# Values estimated by a neural network for real and hypothetical materials (not first-principles results)

When tetragonal CaNiN (space group P4/mmm, No. 123) is calculated with ML-r2SCAN, the smallest principal value of unscreened ħω_p is 1.3 eV.

We ran ML-r2SCAN on orthorhombic Ca2Co5Sn4 (space group Fmmm, No. 69) and found that its smallest principal value of unscreened ħω_p is 1.9 eV.

When orthorhombic Sc6MoZn5 (space group Cmmm, No. 65) is calculated with ML-r2SCAN, the smallest principal value of unscreened ħω_p is 2.7 eV.

We ran ML-r2SCAN on tetragonal Mg3Ir5B2 (space group P4/mbm, No. 127) and found that its smallest principal value of unscreened ħω_p is 3.9 eV.

We ran ML-r2SCAN on orthorhombic PtZnCu (space group Pnma, No. 62) and found that its smallest principal value of unscreened ħω_p is 5.6 eV.

We ran ML-r2SCAN on orthorhombic Ag2AuSb (space group Fmm2, No. 42) and found that its smallest principal value of unscreened ħω_p is 5.3 eV.

When hexagonal La2Sc3In3Ni2O4 (space group P-6, No. 174) is calculated with ML-r2SCAN, the smallest principal value of unscreened ħω_p is 0.8 eV.

When CaRuIr (space group Imma) is calculated with ML-r2SCAN, the smallest principal value of unscreened ħω_p is 4.1 eV.

We ran ML-r2SCAN on orthorhombic Ni2NbRu3 (space group Cmmm, No. 65) and found that its smallest principal value of unscreened ħω_p is 4.2 eV.

When tetragonal Zn6Sn4Mo10Pd3Rh2 (space group P4/mbm, No. 127) is calculated with ML-r2SCAN, the smallest principal value of unscreened ħω_p is 1.5 eV.

We ran ML-r2SCAN on LaTh3Al10Fe2Pt3 (space group P-4m2) and found that its smallest principal value of unscreened ħω_p is 1.4 eV.

We ran ML-r²SCAN+rVV10 on Ca2Al3N3 (space group Pmmm) and found that its smallest principal value of unscreened ħω_p is 1.5 eV.

We ran ML-r2SCAN on orthorhombic Rh2AuGa3 (space group Imm2, No. 44) and found that its smallest principal value of unscreened ħω_p is 3.3 eV.

When orthorhombic Si2GaB2 (space group Cmmm, No. 65) is calculated with ML-r2SCAN, the smallest principal value of unscreened ħω_p is 4.4 eV.

We ran ML-r2SCAN on HfAu4Al (space group C2/m) and found that its smallest principal value of unscreened ħω_p is 3.0 eV.

When hexagonal ZrNbB4 (space group P6/mmm, No. 191) is calculated with ML-r2SCAN, the smallest principal value of unscreened ħω_p is 6.7 eV.

We ran ML-r2SCAN on rhombohedral Ca4Mg5Zn3Ga12Pt12 (space group R-3m, No. 166) and found that its smallest principal value of unscreened ħω_p is 3.1 eV.

When tetragonal TaNi2Ge2 (space group I4/mmm, No. 139) is calculated with ML-r2SCAN, the smallest principal value of unscreened ħω_p is 3.9 eV.

We ran ML-r2SCAN on Th10Zr2AlPb6 (space group P-3m1) and found that its smallest principal value of unscreened ħω_p is 2.0 eV.

We ran ML-r2SCAN on rhombohedral NdSr2Al3 (space group R-3, No. 148) and found that its smallest principal value of unscreened ħω_p is 2.0 eV.

We ran ML-r2SCAN on orthorhombic Ti3Ir4Mg (space group Pmma, No. 51) and found that its smallest principal value of unscreened ħω_p is 2.6 eV.

When monoclinic Ir3Pd2Ge (space group Cm, No. 8) is calculated with ML-r2SCAN, the smallest principal value of unscreened ħω_p is 2.9 eV.

We ran ML-r2SCAN on trigonal SiNi7W3 (space group P312, No. 149) and found that its smallest principal value of unscreened ħω_p is 2.1 eV.

We ran ML-r2SCAN on rhombohedral BaCa6In3Cu4Si (space group R-3, No. 148) and found that its smallest principal value of unscreened ħω_p is 1.8 eV.

When orthorhombic Y2Ni2Ag (space group Cmmm, No. 65) is calculated with ML-r2SCAN, the smallest principal value of unscreened ħω_p is 3.8 eV.

When tetragonal EuSr (space group P4/mmm, No. 123) is calculated with ML-r2SCAN, the smallest principal value of unscreened ħω_p is 1.8 eV.

We ran ML-r2SCAN on La5Pt5Si (space group P-6m2) and found that its smallest principal value of unscreened ħω_p is 2.0 eV.

When rhombohedral VCr2SbTe2Se2 (space group R-3m, No. 166) is calculated with ML-r2SCAN, the smallest principal value of unscreened ħω_p is 1.1 eV.

We ran ML-r2SCAN on monoclinic Ag4Au3Ir (space group C2/m, No. 12) and found that its smallest principal value of unscreened ħω_p is 4.7 eV.

When Tb4Gd6B10I5 (space group P2/m) is calculated with ML-r2SCAN, the smallest principal value of unscreened ħω_p is 0.7 eV.

We ran ML-r2SCAN on tetragonal Ho2ScAl18Ni18 (space group I4/mmm, No. 139) and found that its smallest principal value of unscreened ħω_p is 2.8 eV.

When tetragonal Zr4Ti5Ga4AgBi2 (space group P4/mbm, No. 127) is calculated with ML-r2SCAN, the smallest principal value of unscreened ħω_p is 1.4 eV.